Pt4Zn2Ga (space group Immm) by ML-r2SCAN => resistivity–mean free path product (ρλ) 12.5 ×10⁻¹⁶ Ω m²
Rb3V3SeS2O18 (space group P-1) by ML-r2SCAN => c-axis electron effective mass 12.6 m_0
RbTlHgF6 (space group P312) by ML-r2SCAN => energy distance from the lowest conduction band to the next 3.44 eV
BeCN2 (space group R-3m), N self-interstitial, optimal growth conditions for forming the defect by ML-r²SCAN with HSE06 band edges (remark: further charges may be stable) => formation energy in the -1 charge state with the Fermi level at the valence band maximum 7.55 eV
Sr3Cu3Ga (space group C2/m) by ML-r2SCAN => average acoustic velocity 2.01 km s⁻¹
GaS(0001) (P63/mmc)/CaO2(001) (I4/mmm) by ML-r²SCAN+rVV10 => interface dipole 0.03 eV
Sr2Pd4ZnAu3 (space group P-4m2) by ML-r2SCAN => VLT (10 nm film) 31.3 %
Y3MgZn8 (space group R3m) by ML-r2SCAN => CIELAB lightness 84.6